Formula & Functional & Remark & Interface separation energy [J m-2] \\
\hline
LaAlO3(11−20)–Cd(0001) interface & ML-r²SCAN+rVV10 & this method failed a lab check & 0.63 \\
Rh(111) on MgF2(100) (rutile structure) & ML-r²SCAN+rVV10 & this method failed a lab check & 0.42 \\